Estimated by a model fitted to DFT

cubic strontium sulfide (100) on a cubic SiC$_2$N$_4$(100) substrate by ML-estimated r2SCAN+rVV10 -> work of separation 0.7 J/m²